Estimates, from a fitted model

Columns: ML-estimated band gap [electronvolts]; ML-estimated linear thermal expansion coefficient [10⁻⁶ K⁻¹]; ML-estimated thermal conductivity [W/mK]; ML-estimated Debye temperature [K]; ML-estimated fusion temperature [kelvin]
Li0.4Na0.6BeN: 2.92, 16, 6.3, 709, 1367
Sn2GeSe4: 1.16, 15, 0.75, 182, 835
CsGeS5Ta: 1.86, 18, 0.87, 208, 1187
Tl2Cd3Ag3Se3F5: 1.92, 20, 0.61, 186, 955
Pr2C3N6: 3.65, 12, 4.08, 374, 1328
AgSi3P3: 1.56, 7.3, 3.75, 391, 1205
Li6La0.95Bi0.05Al3O9: 6.08, 13, 2.66, 610, 1549
lithium scandium double tungstate (LiScW2O8) (P2/c): 4.16, 10, 3.30, 391, 1560